Estimates, from a fitted model

Columns: ML-estimated energy gap [eV]; ML-estimated ε_∞; ML-estimated modulus of compression [GPa]
CrH12C6Se2Br3 | 2.23 3.35 11
In0.09Ga0.91As0.1P0.9 | 2.15 9.2 80
Ba2ZnAs2S7 | 2.53 4.95 33
Zn0.92Cd0.08Te | 2.21 7.2 49
Eu2Ti2NiSe6O | 0.58 11.5 62
CsTmCoSe3 | 1.23 5.3 27
Sr3Te2S7 | 1.98 6.3 36
KAuS2 (P21/c, no. 14) | 1.74 5.8 22
Ba0.9La0.1PdO3 | 1.68 5.6 90
S0.16Sb1.84O3 | 3.18 4.70 36
GdCoO3 | 1.27 6.4 180
Cu0.033Ag0.187Bi2Se3 | 0.65 18.2 41
Ba3Sb4Te9 | 0.52 20.7 31
Cs3Bi0.3Sb1.7Br9 | 2.45 4.42 13
RbFe(WO4)2 | 2.52 3.50 38
ErCrSe3 | 0.64 10.6 75